Estimated by a model fitted to DFT

Crystal, Theory, Remark, Work of separation [J m⁻²]
P21 HfZrO4(001) [ferroelectric hafnia (100)] on P63mc ZnO(10-10), ML-r2SCAN+rVV10, -, 1.81
F-43m GaSb(100) on Imma Zn2SnO4(001) [spinel (100)], ML-r2SCAN+rVV10, -, 1.48
Pt(001)/Mg-terminated MgB2(0001) interface, ML-r2SCAN+rVV10, "this method has passed no lab check, and failed one on pairs that react", 4.84
P6/mmm ScB2(10-11) on Pm-3m LuPd(100), ML-r2SCAN+rVV10, -, 2.63